{"formula": "amorphous Ga61In39 oxide", "xc": "ML-r²SCAN", "remark": "a learned potential made the glass", "static dielectric constant": 13.4}